YWB3 (P21/m) was studied in ML-r²SCAN, where its formation energy per atom equals -0.57 eV/atom.
Within ML-r²SCAN+U, LiVF4 (P1) (at T = 300 K) is found to have a lattice thermal conductivity κ_pure of isotopically pure material of 3.5 W m⁻¹ K⁻¹.
monoclinic PbTi3O7 (001) covered by cubic CsBr (110) was studied in ML-r²SCAN+rVV10 with HSE06 band edges, where its valence band offset (CsBr relative to PbTi3O7) equals -0.26 eV.
A substitutional Cu impurity at the N site (Cu_{N}) in zinc-blende BN was studied in ML-PBE0 (remark: further charges may be stable), where its acceptor level (−/0) above Ev equals 3.69 eV.
BaNdAlO4 (P212121) (at T = 300 K) was studied in ML-r²SCAN, where its lattice thermal conductivity κ_pure of isotopically pure material equals 2.62 W m⁻¹ K⁻¹.
Within ML-HSE06+SOC, the InGaSb (In content 93.75%)/InAlAs (In content 25%) heterojunction (substrate: AlAs(001)) (remark: this method failed a lab check) is found to have a valence band offset (In0.9375Ga0.0625Sb relative to In0.25Al0.75As) of 1.73 eV.
cubic LiBr (100) on a cubic AgBr (100) substrate was studied in ML-r²SCAN+rVV10 (remark: this method failed a lab check), where its W_sep equals 0.41 J m⁻².
Within ML-r²SCAN with HSE06 band edges, the V5Si3/diamond (001) interface (remark: this method failed a lab check) is found to have an electron barrier height of 3.97 eV.